Predictions of a model fitted to DFT for known or invented materials (not calculations):

[ML-r2SCAN+rVV10] P-421c Pd4Se(001) on I4/mmm Ba4As2O(001) (remark: this method failed a lab check): work of separation = 1.96 J/m2
[ML-r2SCAN+rVV10] RbAgCdTe2 (I-4m2): bulk modulus K = 26.5 GPa
[ML-DFT-HSE06] MgInGaO4 (Cmcm), (110) surface, from the bulk band edges: valence band maximum below the vacuum level = 7.07 eV
[ML-DFT-PBEsol] Nb7Zn14Re (R-3), (10-11) surface: surface energy per unit area = 2.07 J/m2
[an ML model of a dielectric-dependent hybrid with spin–orbit coupling] β-In0.25Ga1.75O3/β-Al0.25In0.25Ga1.5O3 on β-In2O3(001) (remark: this method failed a lab check): conduction band lineup (β-Al0.25In0.25Ga1.5O3 measured from β-In0.25Ga1.75O3) = 0.10 eV
[ML-DFT-r2SCAN] Ca3Tm3ScS8 (R-3m): rigidity modulus = 49 GPa
[ML-DFT-r2SCAN] CsCl-type TbTl, one thallium and one terbium atom with their lattice sites swapped, charge: 0: swap energy ΔE_swap for two nearby atoms = 1.77 eV
[ML-r2SCAN with HSE06's shift] amorphous As12Sb11Mg8Se69 (remark: a learned potential made the glass; this method failed a lab check): predicted Tauc band gap = 1.48 eV